Surrogate-model predictions for known or invented materials (not simulated directly)

In0.25Al0.75P/Al0.1875Ga0.8125As0.625P0.375 on InP(001) was studied in ML-HSE06 + spin-orbit coupling (remark: this method failed a lab check), where its conduction band offset of Al0.1875Ga0.8125As0.625P0.375 with respect to In0.25Al0.75P equals 0.10 eV.

the In0.4375Al0.375Ga0.1875As/In0.875Al0.125As interface on InP(001) was studied in ML-HSE06 + spin-orbit coupling (remark: this method failed a lab check), where its conduction band offset of In0.875Al0.125As with respect to In0.4375Al0.375Ga0.1875As equals -0.38 eV.

Within ML-HSE06 + spin-orbit coupling, In0.125Ga0.875As0.4375P0.5625/In0.8125Ga0.1875As0.0625P0.9375 on InP(001) (remark: this method failed a lab check) is found to have a conduction band offset of In0.8125Ga0.1875As0.0625P0.9375 with respect to In0.125Ga0.875As0.4375P0.5625 of -0.08 eV.

CdO/GaN on Mg0.125Zn0.875O(10−10) was studied in ML-HSE06 + spin-orbit coupling (remark: this method failed a lab check), where its conduction band offset of GaN with respect to CdO equals 1.33 eV.

In0.0625Al0.9375Sb/InAs0.5P0.5 on GaAs(001) was studied in ML-HSE06 + spin-orbit coupling (remark: this method failed a lab check), where its conduction band offset of InAs0.5P0.5 with respect to In0.0625Al0.9375Sb equals -0.31 eV.

Within ML-HSE06 + spin-orbit coupling, the In0.625Al0.375As0.5625Sb0.4375/In0.9375Ga0.0625P interface on InP(110) (remark: this method failed a lab check) is found to have a conduction band offset of In0.9375Ga0.0625P with respect to In0.625Al0.375As0.5625Sb0.4375 of -0.29 eV.

Within ML-HSE06 + spin-orbit coupling, the In0.875Ga0.125As0.4375Sb0.5625/In0.4375Al0.5625As0.75Sb0.25 interface on GaSb(001) (remark: this method failed a lab check) is found to have a conduction band offset of In0.4375Al0.5625As0.75Sb0.25 with respect to In0.875Ga0.125As0.4375Sb0.5625 of 0.42 eV.

Within ML-HSE06 + spin-orbit coupling, the Si0.21875Ge0.78125/Si0.0625Ge0.84375Sn0.09375 interface on GaAs(001) (remark: this method failed a lab check) is found to have a conduction band offset of Si0.0625Ge0.84375Sn0.09375 with respect to Si0.21875Ge0.78125 of -0.03 eV.

the In0.625Al0.375P/Ge interface on Ge(001) was studied in ML-HSE06 + spin-orbit coupling (remark: this method failed a lab check), where its conduction band offset of Ge with respect to In0.625Al0.375P equals -0.29 eV.

Within ML-HSE06 + spin-orbit coupling, the Hg0.5Cd0.25Mg0.25Se/In0.5Ga0.5As0.875Sb0.125 interface on In0.5Al0.5As(001) (remark: this method failed a lab check) is found to have a conduction band offset of In0.5Ga0.5As0.875Sb0.125 with respect to Hg0.5Cd0.25Mg0.25Se of 0.32 eV.

In0.1875Al0.8125As/AlSb on GaAs(001) was studied in ML-HSE06 + spin-orbit coupling (remark: this method failed a lab check), where its conduction band offset of AlSb with respect to In0.1875Al0.8125As equals -0.18 eV.

InP/In0.875Ga0.125As on GaAs(110) was studied in ML-HSE06 + spin-orbit coupling (remark: this method failed a lab check), where its conduction band offset of In0.875Ga0.125As with respect to InP equals -0.39 eV.

the In0.625Al0.1875Ga0.1875P/In0.25Ga0.75As interface on InP(001) was studied in ML-HSE06 + spin-orbit coupling (remark: this method failed a lab check), where its conduction band offset of In0.25Ga0.75As with respect to In0.625Al0.1875Ga0.1875P equals -0.54 eV.

Within ML-HSE06 + spin-orbit coupling, the InAs0.9375Sb0.0625/AlSb interface on In0.5625Al0.4375As(001) (remark: this method failed a lab check) is found to have a conduction band offset of AlSb with respect to InAs0.9375Sb0.0625 of 1.08 eV.

Within ML-HSE06 + spin-orbit coupling, GaAs/MgS0.75Se0.125Te0.125 on GaP0.9375Sb0.0625(110) (remark: this method failed a lab check) is found to have a conduction band offset of MgS0.75Se0.125Te0.125 with respect to GaAs of 0.06 eV.

In0.125Ga0.875As0.6875P0.3125/MgS on GaAs(110) was studied in ML-HSE06 + spin-orbit coupling (remark: this method failed a lab check), where its conduction band offset of MgS with respect to In0.125Ga0.875As0.6875P0.3125 equals 0.55 eV.

the CdSe/Hg0.25Cd0.5625Mg0.1875Se interface on GaSb(001) was studied in ML-HSE06 + spin-orbit coupling (remark: this method failed a lab check), where its conduction band offset of Hg0.25Cd0.5625Mg0.1875Se with respect to CdSe equals -0.11 eV.

Within ML-HSE06 + spin-orbit coupling, the ZnS0.4375Te0.5625/Al0.625Ga0.375As interface on GaAs(110) (remark: this method failed a lab check) is found to have a conduction band offset of Al0.625Ga0.375As with respect to ZnS0.4375Te0.5625 of -0.04 eV.

the In0.5Ga0.5As0.9375P0.0625/AlP0.25Sb0.75 interface on In0.375Al0.625As(001) was studied in ML-HSE06 + spin-orbit coupling (remark: this method failed a lab check), where its conduction band offset of AlP0.25Sb0.75 with respect to In0.5Ga0.5As0.9375P0.0625 equals 0.67 eV.

the InAs/In0.0625Ga0.9375Sb interface on InAs0.625Sb0.375(001) was studied in ML-HSE06 + spin-orbit coupling (remark: this method failed a lab check), where its conduction band offset of In0.0625Ga0.9375Sb with respect to InAs equals 0.72 eV.

Within ML-HSE06 + spin-orbit coupling, the Al0.875Ga0.125As/Al0.875Ga0.125As0.75Sb0.25 interface on In0.25Al0.75As(001) (remark: this method failed a lab check) is found to have a conduction band offset of Al0.875Ga0.125As0.75Sb0.25 with respect to Al0.875Ga0.125As of 0.11 eV.

Within ML-HSE06 + spin-orbit coupling, In0.625Al0.0625Ga0.3125P/In0.5Ga0.5As0.75P0.25 on AlAs0.5625Sb0.4375(001) (remark: this method failed a lab check) is found to have a conduction band offset of In0.5Ga0.5As0.75P0.25 with respect to In0.625Al0.0625Ga0.3125P of -0.33 eV.

GaAs0.3125Sb0.6875/In0.875Al0.125P on InAs(001) was studied in ML-HSE06 + spin-orbit coupling (remark: this method failed a lab check), where its conduction band offset of In0.875Al0.125P with respect to GaAs0.3125Sb0.6875 equals 0.05 eV.

Within ML-HSE06 + spin-orbit coupling, the In0.75Ga0.25As/Zn0.9375Mg0.0625Te interface on InAs0.9375Sb0.0625(001) (remark: this method failed a lab check) is found to have a conduction band offset of Zn0.9375Mg0.0625Te with respect to In0.75Ga0.25As of 1.54 eV.